Machine-learning estimates, not calculations

Within surrogate r2SCAN+rVV10, AlN(10-10) (P6_3mc)/Ca2Sn(001) (Pnma) is found to have an ideal work of separation (W_sep) of 1.33 J m-2. Mn2Au(001) (I4/mmm)/CrSBr(001) (Pmmn) was studied in surrogate r2SCAN+rVV10 (remark: this method failed a lab check: work of separation), where its ideal work of separation (W_sep) equals 0.57 J m-2. GeTe(11-20) (R3m)/Ag3PO4(110) (P-43n) was studied in surrogate r2SCAN+rVV10, where its ideal work of separation (W_sep) equals 0.88 J m-2. Within surrogate r2SCAN+rVV10, Pb(111) on Ti-ended Ti2SnC(0001) (211 MAX structure) (remark: this method has passed no lab check, and failed one on pairs that react) is found to have a separation work of 2.62 J m-2. Fm-3m ScB12(110) on Fd-3m Bi2Ir2O7(110) was studied in surrogate r2SCAN+rVV10, where its ideal work of separation (W_sep) equals 3.9 J m-2. Within surrogate r2SCAN+rVV10, ZrTe3(001) (P2_1/m)/Cu2CdSnS4(001) (I-42m) (remark: this method failed a lab check: work of separation) is found to have an ideal work of separation (W_sep) of 0.37 J m-2. Mo(110) on TiSi2(010) (C54 structure) was studied in surrogate r2SCAN+rVV10 (remark: this method has passed no lab check, and failed one on pairs that react), where its separation work equals 4.23 J m-2. Within surrogate r2SCAN+rVV10, HfN(100) (Fm-3m)/Ni2B(101) (I4/mcm) is found to have an ideal work of separation (W_sep) of 3.61 J m-2.